Output of a DFT surrogate for materials that may not exist (not first-principles results).

ML-r2SCAN+rVV10 gives melt-quenched amorphous W–P–O (17.5 at.% W, 8.6 at.% P and 73.9 at.% O) (remark: a learned potential made the glass) a mass density (ρ) of 4.6 g/cm³. ML-r2SCAN+rVV10 predicts that amorphous Y59Co25Zr16 oxide (remark: a learned potential made the glass) has a mass density (ρ) of 5.3 g/cm³. ML-r2SCAN+rVV10 predicts that amorphous As26In25Se49 (remark: a learned potential made the glass) has a mass density (ρ) of 5.2 g/cm³. ML-r2SCAN+rVV10 gives melt-quenched amorphous Ti–Te–O–N (18.3 at.% Ti, 18.3 at.% Te, 44.4 at.% O and 19 at.% N) (remark: a learned potential made the glass) a mass density (ρ) of 4.8 g/cm³. ML-r2SCAN+rVV10 predicts that melt-quenched amorphous AlGaInSe (atomic ratio Al:Ga:In:Se = 50:18:13:19) (remark: a learned potential made the glass) has a mass density (ρ) of 4.4 g/cm³. ML-r2SCAN+rVV10 gives melt-quenched amorphous Hf–Si–Ta–O (22.8 at.% Hf, 8.6 at.% Si, 1.7 at.% Ta and 66.9 at.% O) (remark: a learned potential made the glass) a mass density (ρ) of 7.4 g/cm³. ML-r2SCAN+rVV10 gives melt-quenched amorphous ZrSiTe (atomic ratio Zr:Si:Te = 27:17:56) (remark: a learned potential made the glass) a mass density (ρ) of 5.1 g/cm³. ML-r2SCAN+rVV10 gives melt-quenched amorphous AlSiTeS (atomic ratio Al:Si:Te:S = 9:22:49:20) (remark: a learned potential made the glass) a mass density (ρ) of 3.9 g/cm³. ML-r2SCAN+rVV10 predicts that amorphous Pd47Ti27Mg16Si10 oxide (remark: a learned potential made the glass) has a mass density (ρ) of 4.7 g/cm³. ML-r2SCAN+rVV10 gives melt-quenched amorphous P–Al–O (22.6 at.% P, 8.4 at.% Al and 69 at.% O) (remark: a learned potential made the glass) a mass density (ρ) of 2.5 g/cm³. ML-r2SCAN+rVV10 gives melt-quenched amorphous W–Zn–Si–Sn–O (12.5 at.% W, 11.2 at.% Zn, 5.3 at.% Si, 3.9 at.% Sn and 67.1 at.% O) (remark: a learned potential made the glass) a mass density (ρ) of 5.5 g/cm³. ML-r2SCAN+rVV10 gives melt-quenched amorphous Bi–Nb–Ti–Al–O (19.3 at.% Bi, 10.9 at.% Nb, 3.2 at.% Ti, 1.8 at.% Al and 65 at.% O) (remark: a learned potential made the glass) a mass density (ρ) of 6.8 g/cm³.